Estimates from a network trained on simulations for known or invented materials (not first-principles results)

Within ML-BEEF-vdW, on RPBE's structures, a (3 3 1) slab of CaMg₇ (Fm3̄m) is found to have an adsorption energy of O by BEEF-vdW of -2.4 eV.
Within ML-DFT-r2SCAN, CrSbO₃ (C2/c) is found to have a mean electron mass of 1.2 m_e.
Within ML-DFT-r2SCAN, a-La₂O₃-SiO₂-Al₂O₃ (36.8 mol% La₂O₃ and 13.5 mol% Al₂O₃, balance SiO₂) (remark: a learned potential made the glass) is found to have an estimated gap with tail states of 4.4 eV.
Ca₂GaSb₂S₆ (P2₁) was studied in ML-r²SCAN+rVV10, where its hole mass equals 1.7 m_e.
Within ML-r²SCAN+rVV10, Na2Li4Ti3Br18 (R-3) is found to have an energy of formation of -1.5 eV/atom.
Within ML-DFT-r2SCAN, ZrTiZn4 (F-43m) is found to have a plasma energy in r2SCAN of 3.4 eV.
Within ML-r²SCAN+D3, a-Te₅₇Zn₃₄Ge₆S₃ (remark: a learned potential made the glass) is found to have an estimated gap without tail states of 1.3 eV.
a film of tetragonal SrS₂(001) on orthorhombic LaLuO₃(001) was studied in ML-r²SCAN+rVV10 with HSE06 band edges, where its valence offset (film less substrate) equals 1.8 eV.
Within ML-DFT-r2SCAN, crystalline YWN₂ in contact with SiO₂ (remark: a learned potential made the glass; this method failed a lab check) is found to have an effective work function of 3.6 eV.
Within ML-r²SCAN and r²SCAN+rVV10, Sr₄Mn₄P₂O₁₅ (P4₂/nmc) is found to have an electronic permittivity of 4.0.
A (0 0 1) slab of C₉H₁₃NO₆S (P2₁) (from the bulk band edges) was studied in ML-DFT-r2SCAN, where its ionization energy equals 6.3 eV.
Within ML-DFT-r2SCAN, PbKPuS₃ (P2₁/m) is found to have a hole mass of 4 m_e.